Rough figures, taken from calculations and perturbed at random

compound & symmetry & case & theory & pairing energy (> 0 is attractive) for Fermi energy at mid-gap [eV] \\
\hline
alpha-Al2O3 & R-3c & La on Al's site next to interstitial Cu & approximate hybrid DFT (HSE06) & 0.17 \\